To the reader: each result here is what a machine-learned model estimates the named functional would give, not a calculation or measurement. Some random noise has been added.

Modelling a single Ta atom replacing In and Cu on the Ga sublattice in adjacent positions in the In0.5Ga0.5As, with In and Ga in alternate (001) planes (the real alloy is mostly random) lattice with surrogate HSE06, one finds that the neutral-pair binding energy is about 1.4 eV.
Property: binding energy (neutral pair relative to its separate neutral parts, positive if bound); system: the Fe_Zn substitutional defect immediately neighbouring the Li_Zn substitutional defect in ZnS; surrogate HSE06 value: about 3.4 eV.
The pair dissociation energy (energy needed to split the neutral pair into isolated neutral defects) for an extra Ta atom between lattice sites captured by the O monovacancy in zircon, ZrSiO4, according to surrogate HSE06, is about 2.82 eV.
The surrogate HSE06 prediction for the defect-defect binding energy of the Zn_i defect with Sc occupying one Si site as its nearest neighbour in 4H-SiC (remark: all defects neutral) is 3.03 eV.
